{"formula": "Sm3Mg3Pd2", "sg": "P-62m, #189", "xc": "ML-r2SCAN meta-GGA", "CIE L*": 80.8}
{"formula": "KYIn2Br6", "sg": "R3, #146", "xc": "ML-r²SCAN+rVV10 shifted to the HSE06 gap", "refractive-index anisotropy at 589 nm": 0.028}
{"formula": "Li3FeTe2O9", "sg": "C2/m", "xc": "ML-r²SCAN+U shifted to the HSE06 gap", "n(0)": 1.98}
{"formula": "interface of CdSe with Cd0.25Mg0.75S0.1875Te0.8125, coherently strained to (001)-oriented CdTe", "xc": "ML-HSE06 with spin–orbit coupling", "estimated band gap E_g of Cd0.25Mg0.75S0.1875Te0.8125 [eV]": 2.16}
{"formula": "Mg4SnS5", "sg": "I4/mmm, #139", "xc": "ML-r²SCAN shifted to the HSE06 gap", "photon energy at which the direct absorption coefficient reaches 1 μm⁻¹ [eV]": 1.33}
{"formula": "SrTl4Au", "sg": "Pmma, #51", "xc": "ML-r2SCAN meta-GGA", "λ × ρ_0 [×10⁻¹⁶ Ω m²]": 21.4}
{"formula": "Tb4Cu3Sb4Pb", "sg": "P2/m, #10", "xc": "ML-r2SCAN meta-GGA", "CIE L*": 74.9}
{"formula": "Ba2NiIn3Sn4", "sg": "P-4m2", "xc": "ML-r2SCAN meta-GGA", "stiffness matrix element C33 [GPa]": 76}
{"formula": "TbNi2Ge2", "sg": "I4/mmm", "xc": "ML-r2SCAN meta-GGA", "daylight transmittance of a 10 nm film [%]": 41.1}
{"formula": "Mg2Zr7O16", "sg": "R-3", "xc": "ML-r2SCAN meta-GGA", "longitudinal elastic wave velocity (v_l) [km/s]": 7.66}
{"formula": "Al2GeO4(OH)2", "sg": "C2/c, #15", "xc": "ML-r2SCAN meta-GGA", "effective LO phonon energy ħω_LO [meV]": 91.8}
{"formula": "Bi10MnTe7", "sg": "P4/mmm, #123", "xc": "ML-r²SCAN+rVV10", "imaginary part of the interband dielectric function at 1 eV": 40.0}
{"formula": "Mg4Rh2In3", "sg": "P4/mmm, #123", "xc": "ML-r2SCAN meta-GGA", "ratio of absorption cross-section to particle volume for a small sphere suspended in water at wavelengths of 700 to 1350 nm [μm²/μm³]": 4.42}
{"formula": "IrO2(100) [P4_2/mnm]/TaGe2(0001) [P6_222] interface, coincidence cell 3", "xc": "ML-r²SCAN+rVV10", "V_CPD [eV]": 1.84}
{"formula": "Ba4La2Cu2O9", "sg": "P-4n2, #118", "xc": "ML-r2SCAN meta-GGA", "cohesive energy E_c [eV/atom]": 5.55}
{"formula": "SrY2ZrO6", "sg": "R3, #146", "case": "P_O", "xc": "ML-HSE06 hybrid DFT", "remark": "further charges may be stable", "(0/-) level's depth below the conduction band minimum [eV]": 2.94}